Values estimated by a neural network for possibly hypothetical materials (not calculations)

ML-r²SCAN+rVV10 gives Ga2BH2C2S3 [P1, #1] a F_vib including zero-point energy at 200 K of 113.7 meV per atom.
ML-r²SCAN predicts that RbAgIn2Te4 [C2/c, #15] has a cohesive energy (E_coh) of 2.78 eV per atom.
ML-r²SCAN predicts that SrGaAl6 [P4/mmm, #123] has an imaginary part of the interband dielectric function at 1.25 eV of 29.9.
ML-r²SCAN predicts that GaTiTaO6 [I-4, #82] has a predicted smallest valence-to-conduction band separation at the same k-point of 3.12 eV.
ML-r²SCAN predicts that La5YMo2N10 [P1] has a maximum ωLO(Γ) of 882 1/cm.
ML-r²SCAN predicts that Ca6Ti3Al12CoAu2 [Amm2, #38] has a reflectance at 650 nm of 55.6 %.
ML-r²SCAN predicts that Gd2VO4(AsO4) [I-4m2, #119] has an electron effective mass in the ab plane of 2.23 m_0.
ML-r²SCAN gives Ca2La3Si20Rh20 [P1] an absorption cross section per unit volume of a small sphere in water from 700 to 1350 nm of 4.80 μm²/μm³.
ML-r²SCAN+rVV10 predicts that PtSn(10-10) covered by CrO2(100) has a ΔΦ (CrO2 relative to PtSn) of 2.05 eV.
ML-HSE06 gives Li2Mg2Cu2O7 [I41/a] a mean atomic volume of 9.24 Å3/atom.
ML-r²SCAN gives LaPd5Cr2Hg2 [Cmmm, #65] a mean atomic volume of 18.4 Å3/atom.
ML-r²SCAN predicts that C2H4K2N2O5 [P21/c] has a r2SCAN band gap without spin-orbit coupling of 3.43 eV.
ML-r²SCAN gives laurionite-type Ba(OH)Cl a Fröhlich α (holes) of 9.3.
ML-HSE06 gives Rb2Ni3Cl8 [C2/m, #12] a predicted smallest valence-to-conduction band separation at the same k-point of 4.54 eV.
ML-r²SCAN+rVV10 predicts that P6322 Ni3N(0001) on P42/mbc SeO2(100) has an interface dipole of -0.92 eV.
ML-r²SCAN predicts that FeAuAl [Cmce] has an imaginary part of the interband dielectric function at 1 eV of 40.3.
ML-r²SCAN+rVV10 with HSE06 band edges gives P3m1 CuScS2(11-20) on P2/c ScNbO4(110) a conduction-band offset (CuScS2 minus ScNbO4) of 0.16 eV.
ML-r²SCAN predicts that Mg2Fe3In2 [R3m, #160] has an imaginary relative permittivity (2nk) at 633 nm of 17.7.
ML-r²SCAN+rVV10 with HSE06 band edges predicts that P-3m1 MgI2(0001) on Fd-3m ZnAl2O4(111) has a conduction-band offset (MgI2 minus ZnAl2O4) of -3.15 eV.
ML-r²SCAN predicts that Zr2Sc3CrSi3Ge5 [P-62m, #189] has a Debye temperature (ΘD) of 466 K.
ML-r²SCAN+U gives the (14-50) facet of MnHf(BO3)2 [R-3, #148] (from the bulk band edges) an electron affinity of 2.43 eV.
ML-r²SCAN gives IrAl4 [C2/m, #12] a vt of 3.32 km/s.
ML-r²SCAN predicts that HfMg2Pd2Zn2 [C2/m, #12] has an elastic stiffness constant C33 of 145 GPa.
ML-r²SCAN gives Hf2O [Pnnm, #58] a vF,rms of 4.94 ×10⁵ m/s.
ML-r²SCAN predicts that La3InO [Pm-3m, #221] has a D(EF) of 0.548 per eV per atom.
ML-r²SCAN+rVV10 predicts that Ba3Pa2O8(0001) (R-3m) covered by MgGeP2(110) has a shortest distance across the interface of 2.07 Å.
ML-r²SCAN predicts that LaAgPt [Immm] has a maximum plasma frequency of 4.29 eV.
ML-r²SCAN predicts that Rh2TaSn [P4/mmm, #123] has an elastic stiffness constant C44 of 95.5 GPa.
ML-r²SCAN+rVV10 predicts that CaSmMgNbO6 [Pc, #7] has a cohesive energy (E_coh) of 6.64 eV per atom.
ML-r²SCAN predicts that HfSi23 [Pm-3n, #223] (at 300 K) has a phonon thermal diffusivity Dph of 8.8 mm²/s.
ML-r²SCAN predicts that V3Fe2C [P4_132, #213] has a magnitude of the spin polarisation P at the Fermi energy of 26.1 %.
ML-r²SCAN predicts that the (1 1 3) facet of Ca2SnS4 [P2_1/m, #11] (from the bulk band edges) has an electron affinity of 3.23 eV.